Formula, Symmetry, Case, Functional, Remark, Result
Zn2(NH3)B2N2F4, P3, carriers: holes, "ML-HSE06 with spin-orbit coupling where it matters, averaged at 300 K, over all directions", -, average effective mass of holes with the HSE06 hybrid functional 1.4 m_0
Fe2TiBr8, C2/m, -, ML-DFT-HSE06, -, predicted E_gap 2.0 eV
(110)-oriented AgZn5 surface, F-43m, -, ML-DFT-r2SCAN, -, WF 4.4 eV
Ga0.3125In0.6875As/Ga0.125Al0.875Sb on a (110) GaSb substrate, -, -, ML-HSE06 + SOC, this method failed a lab check, CBO (second layer relative to the first layer) 1.5 eV